Properties predicted by machine learning for possibly hypothetical materials:

We ran ML-r2SCAN+rVV10 on ordered La₃PS₁.₅Se₀.₅ (#12) and found that its elastic constant (C11) is 149 GPa.